Estimated by a model fitted to DFT

crystal, functional, interfacial work of separation [J/m²]
I4/m Ti5Te4(110) on P6/mmm YGa2(0001), surrogate r2SCAN+rVV10, 1.58